Machine-learning estimates, not calculations

ML-r²SCAN+rVV10 gives the P4/mmm FeNi (101)/I4/mmm TaNi₂ (001) interface a work of separation of 4.34 J/m².
ML-r²SCAN+rVV10 predicts that P6/mmm YB2(10-11) on Pm-3m BaSnO3(110) (remark: this method failed a lab check: work of separation) has a work of separation of 3.26 J/m².
ML-r²SCAN+rVV10 gives the Im3̄m Li (100)/P2₁3 FeSi (100) interface (remark: this method failed a lab check: work of separation) a work of separation of 2.26 J/m².
ML-r²SCAN+rVV10 predicts that P42/mnm RuO2(100) on R-3m Sr3V2O8(01-12) (remark: this method failed a lab check: work of separation) has a work of separation of 1.28 J/m².